Compound, Theory, Remark, Result
strontium hafnate/YScₓLu₁₋ₓO₃ (x = 0.5) heterojunction grown on Sr₀.₅Pb₀.₅HfO₃(001), an ML model of a dielectric-dependent hybrid + SOC, this method failed a lab check, valence band offset of SrHfO₃ with respect to YSc₀.₅Lu₀.₅O₃ -0.82 eV
Ca₀.₅Pb₀.₅Hf₀.₅Ti₀.₅O₃/KTaₓNb₁₋ₓO₃ (x = 0.75) heterojunction grown on PrScO₃(001), an ML model of a dielectric-dependent hybrid + SOC, this method failed a lab check, valence band offset of Ca₀.₅Pb₀.₅Hf₀.₅Ti₀.₅O₃ with respect to KTa₀.₇₅Nb₀.₂₅O₃ 1.08 eV
SrGeO3/KNbO3 on BaTiO3(001), an ML model of a dielectric-dependent hybrid + SOC, this method failed a lab check, valence band offset of SrGeO₃ with respect to KNbO₃ 0.22 eV
β-Ga₂O₃/β-YScO₃ heterojunction grown on β-In₀.₂₅Ga₁.₇₅O₃(010), an ML model of a dielectric-dependent hybrid + SOC, this method failed a lab check, valence band offset of β-Ga₂O₃ with respect to β-YScO₃ -0.09 eV
lanthanum scandate/Ba₀.₅Pb₀.₅Zr₀.₅Sn₀.₅O₃ heterojunction grown on PbSnO₃(001), an ML model of a dielectric-dependent hybrid + SOC, this method failed a lab check, valence band offset of LaScO₃ with respect to Ba₀.₅Pb₀.₅Zr₀.₅Sn₀.₅O₃ -0.28 eV
β-AlGaO₃/β-(AlₓIn₁₋ₓ)₂O₃ (x = 0.75) heterojunction grown on β-Ga₂O₃(2̄01), an ML model of a dielectric-dependent hybrid + SOC, this method failed a lab check, valence band offset of β-AlGaO₃ with respect to β-Al₁.₅In₀.₅O₃ -0.14 eV
β-(InₓGa₁₋ₓ)₂O₃ (x = 0.25)/β-Al₀.₅In₀.₂₅Ga₁.₂₅O₃ heterojunction grown on β-Al₀.₇₅Ga₁.₂₅O₃(010), an ML model of a dielectric-dependent hybrid + SOC, this method failed a lab check, valence band offset of β-In₀.₅Ga₁.₅O₃ with respect to β-Al₀.₅In₀.₂₅Ga₁.₂₅O₃ -0.03 eV
bismuth scandate/potassium niobate heterojunction grown on PbTiO₃(001), an ML model of a dielectric-dependent hybrid + SOC, this method failed a lab check, valence band offset of BiScO₃ with respect to KNbO₃ 0.81 eV
potassium tantalate/SrₓPb₁₋ₓZrO₃ (x = 0.5) heterojunction grown on BaTiO₃(001), an ML model of a dielectric-dependent hybrid + SOC, this method failed a lab check, valence band offset of KTaO₃ with respect to Sr₀.₅Pb₀.₅ZrO₃ -1.08 eV
β-(AlₓGa₁₋ₓ)₂O₃ (x = 0.75)/β-(AlₓGa₁₋ₓ)₂O₃ (x = 0.625) heterojunction grown on β-Al₀.₂₅Ga₁.₇₅O₃(001), an ML model of a dielectric-dependent hybrid + SOC, this method failed a lab check, valence band offset of β-Al₁.₅Ga₀.₅O₃ with respect to β-Al₁.₂₅Ga₀.₇₅O₃ -0.08 eV
Ba₀.₅Pb₀.₅Zr₀.₂₅Ti₀.₇₅O₃/CaₓPb₁₋ₓSnO₃ (x = 0.5) heterojunction grown on Ba₀.₅Sr₀.₅Hf₀.₇₅Sn₀.₂₅O₃(001), an ML model of a dielectric-dependent hybrid + SOC, this method failed a lab check, valence band offset of Ba₀.₅Pb₀.₅Zr₀.₂₅Ti₀.₇₅O₃ with respect to Ca₀.₅Pb₀.₅SnO₃ 0.03 eV
LaₓY₁₋ₓGaO₃ (x = 0.5)/Sr₀.₅Ca₀.₅Sn₀.₇₅Ge₀.₂₅O₃ heterojunction grown on NaNbO₃(001), an ML model of a dielectric-dependent hybrid + SOC, this method failed a lab check, valence band offset of La₀.₅Y₀.₅GaO₃ with respect to Sr₀.₅Ca₀.₅Sn₀.₇₅Ge₀.₂₅O₃ 0.50 eV